The room-temperature ML-estimated thermal expansion coefficient in Al2 Fe3 Ge3 O12 is 9 10⁻⁶/K.